Surrogate-model predictions

Within surrogate HSE06, the Ti_Si–S_Si pair in 4H-carborundum in P6_3mc is found to have a binding energy (positive if they attract) (S_Si(+1) + Ti_Si(0) → S_Si–Ti_Si(+1)) of 0.37 eV. Within ML-HSE06, La on Hf's site next to interstitial F in monoclinic HfO2 in P21/c is found to have a binding energy (positive if they attract) (between neutral defects) of 1.79 eV.